formula & method & remark & barrier height for holes going from the film to the substrate [eV] \\
\hline
Fm-3m BaTe(100) on R-3m RbNdSe2(10-14) & ML-r²SCAN+rVV10 with HSE06 band edges & 4f levels left out & 0.43 \\
Pmc21 AlGaN2(100) [wurtzite (11-20)] on P42/nmc ZrO2(001) & ML-r²SCAN+rVV10 with HSE06 band edges & - & 1.68 \\
rock-salt MgO(100)/cubic RuS2(100) heterojunction & ML-r²SCAN+rVV10 with HSE06 band edges & - & -0.39 \\
C2/m As2Te3(001) on F-43m InP(111)B & ML-r²SCAN+rVV10 with HSE06 band edges & - & 0.16 \\
P42/mnm MgF2(100) on P4/nmm SnO(001) & ML-r²SCAN+rVV10 with HSE06 band edges & - & -6.82 \\
rhombohedral InSe(0001)/orthorhombic AlInN2(010) [wurtzite (10-10)] heterojunction, lattice match 2 & ML-r²SCAN+rVV10 with HSE06 band edges & - & 0.12 \\
cubic MgAl2O4(100)/rhombohedral TiNb3O6(10-11) heterojunction & ML-r²SCAN+rVV10 with HSE06 band edges & - & -3.41 \\
Fm-3m PbS(100) on P2/c MgWO4(110) & ML-r²SCAN+rVV10 with HSE06 band edges & - & 3.95 \\
rhombohedral NaYS2(0001)/γ-Bi2MoO6(100) heterojunction, lattice match 2 & ML-r²SCAN+rVV10 with HSE06 band edges & - & 1.98 \\
I41/amd TiO2(101) on R-3m Cs2O(10-14), fit 2 & ML-r²SCAN+rVV10 with HSE06 band edges & - & -2.84 \\
Fm-3m MgSe(100) on Pnma Sb2S3(100) & ML-r²SCAN+rVV10 with HSE06 band edges & - & 0.48 \\
InSe(0001) (P6_3/mmc)/trigonal SiO2(10-10) heterojunction & ML-r²SCAN+rVV10 with HSE06 band edges & - & 3.56 \\
cubic La2O3(110)/trigonal AlPO4(10-10) heterojunction & ML-r²SCAN+rVV10 with HSE06 band edges & - & 3.52 \\
orthorhombic Au2O3(110)/cubic SiC2N4(110) heterojunction & ML-r²SCAN+rVV10 with HSE06 band edges & - & 0.20 \\
cubic NaCl(100)/Ca2SnSe4(010) (Pbam) heterojunction, lattice match 2 & ML-r²SCAN+rVV10 with HSE06 band edges & - & -2.85 \\
antifluorite Li2O(111)/cubic GaAs(110) heterojunction & ML-r²SCAN+rVV10 with HSE06 band edges & - & -0.56 \\
palmierite-type Ba3P2O8(0001)/orthorhombic InS(010) heterojunction & ML-r²SCAN+rVV10 with HSE06 band edges & - & 0.95 \\
cuprite Cu2O(110)/cubic Ge(100) heterojunction, lattice match 2 & ML-r²SCAN+rVV10 with HSE06 band edges & - & -1.12 \\
orthorhombic AlInN2(110) [wurtzite (10-10)]/olivine-type BeAl2O4(100) heterojunction & ML-r²SCAN+rVV10 with HSE06 band edges & - & 1.48 \\
cubic AlP(110)/chalcopyrite AgInTe2(001) heterojunction & ML-r²SCAN+rVV10 with HSE06 band edges & - & -1.03 \\
tetragonal Zr3GeO8(101)/TiSi2-type RuAl2(001) heterojunction & ML-r²SCAN+rVV10 with HSE06 band edges & - & -4.33 \\
chalcopyrite CuAlTe2(110)/cubic CdSe(110) heterojunction & ML-r²SCAN+rVV10 with HSE06 band edges & - & 0.95 \\
cubic AlP(110)/rhombohedral InBO3(10-11) heterojunction & ML-r²SCAN+rVV10 with HSE06 band edges & - & 2.70 \\
Fm-3m Na2Te(110) on I4/mmm BaO2(001) & ML-r²SCAN+rVV10 with HSE06 band edges & - & 1.11 \\